# Output of a DFT surrogate for real and hypothetical materials (not calculations)

A v$_{\mathrm{Li}}$ center in Na$_3$Li$_3$La$_3$Sc$_3$As$_8$ (R32) was studied in ML-hybrid DFT (HSE06) (remark: further charges may be stable), where its transition level above valence band (+1/0) equals 0.01 eV. Within ML-DFT (r2SCAN), Lu$_2$Se$_2$S (R-3m) is found to have a bulk modulus of 26.6 GPa. Zr$_{0.42}$Si$_{0.3}$Hf$_{0.28}$O$_2$ glass was studied in ML-r2SCAN with HSE06's shift (remark: a learned potential made the glass; this method failed a lab check), where its estimated Tauc gap equals 5.43 eV. Within ML-hybrid DFT (HSE06), a Li$_{\mathrm{Be}}$ center in MgBeZn$_2$Te$_4$ (I-42m) (remark: further charges may be stable) is found to have a transition level above valence band (0/-1) of 0.10 eV. Te$_3$SeO$_8$(001) covered by InTe(110) was studied in ML-r2SCAN+rVV10 (remark: this method failed a lab check), where its work of separation equals 0.23 J/m². Al$_{0.72}$Ta$_{0.28}$O$_x$N$_y$ glass (N/(N+O) = 0.26) was studied in ML-r2SCAN+rVV10 (remark: a learned potential made the glass), where its Young's modulus equals 159 GPa. FeCo$_5$Al$_6$(010) surface (Cmmm) was studied in ML-DFT (r2SCAN), where its work function equals 4.84 eV. Within ML-DFT (r2SCAN), Co$_8$Ni$_9$AgSb (Fmm2) is found to have a plasma frequency of 4.63 eV. Within ML-hybrid DFT (HSE06), NaBeAs (P4/nmm) is found to have an estimated band gap of 1.97 eV. Within ML-r2SCAN+rVV10, CaLa$_2$FeSe$_4$ (P2/m) is found to have a shear modulus of 32.4 GPa. the Zn$_{0.3125}$Cd$_{0.6875}$Se/In$_{0.4375}$Ga$_{0.5625}$As$_{0.375}$Sb$_{0.625}$ interface on a (110) GaSb substrate was studied in ML-HSE06 + spin-orbit coupling (remark: this method failed a lab check), where its hole barrier from the first layer into the second equals -1.28 eV. Within ML-DFT (r2SCAN), Mg$_2$BiAlO$_6$ (I4/m) is found to have a mean electron mass of 0.41 m_e. A Sc$_{\mathrm{Si}}$ center in CdSiAsP (I2$_1$2$_1$2$_1$) was studied in ML-DD-RSH-CAM (remark: further charges may be stable), where its transition level above valence band (0/-1) equals 0.17 eV. AgInSe$_2$(101) covered by LaSn$_3$(100) was studied in ML-r2SCAN+rVV10 (remark: this method failed a lab check), where its work of separation equals 1.16 J/m². Within ML-r2SCAN+rVV10 with HSE06 band edges, Pnma SrCaGe(100) on I4/m Ba2CaWO6(110) is found to have a valence offset (film less substrate) of 3.89 eV. Ba$_4$InSbO$_8$(111) surface (Cmmm) (from the bulk band edges) was studied in ML-DFT (r2SCAN), where its ionization energy equals 3.97 eV.